Approximate values: calculated results with some random noise added.

Density functional theory with approximate r²SCAN puts the metastable transition level above valence band (-1/-2) for the (W_Hf + V_Hf) complex in monoclinic HfO2 (P21/c) (remark: W_Hf–v_Hf can rearrange into a lower defect) at about 0.86 eV.
For the metastable transition level above valence band (+1/0) for Ta on Zr's site next to interstitial O in monoclinic ZrO2 (P21/c) (remark: Ta_Zr–O_i(+1) is lower with its parts further apart), the approximate r²SCAN value is about 1.8 eV.
The approximate r²SCAN functional places the metastable transition level above valence band (+3/+2) for Na on Zn's site next to S on O's site in wurtzite ZnO (P63mc) at about 0.49 eV.
For the metastable transition level above valence band (0/-1) of the (Y_Hf + V_O) complex in zircon-type HfSiO4, approximate r²SCAN yields 2.97 eV.
Question: For the point defect Ge_Zr in monoclinic ZrO2, what is the metastable transition level above valence band (-1/-2) in approximate PBE0? Answer: 3.82 eV.
Here the metastable transition level above valence band (-1/-2) for La on Hf's site next to Y on Hf's site in HfZrO4 (Pc, an ordered alloy) is given by approximate r²SCAN as about 0.1 eV.
The metastable transition level above valence band (+1/0) for the (Nb_Hf + Sr_Hf) complex in m-HfO2 (remark: the host may rearrange around Nb_Hf–Sr_Hf(+1)), according to approximate HSE06, is 1.2 eV.
Within the approximate r²SCAN approximation, the metastable transition level above valence band (0/-1) for the (Cl_Te + V_Te) complex in cubic ZnTe (remark: Cl_Te–v_Te(0) can rearrange into a lower defect; the host may rearrange around Cl_Te–v_Te(0); the host may rearrange around Cl_Te–v_Te(-1)) takes the value about 1.34 eV.
Modelling the point defect N_O in ferroelectric orthorhombic HfO2 with approximate PBE0, one finds that the metastable transition level above valence band (+4/+3) is 1.0 eV.
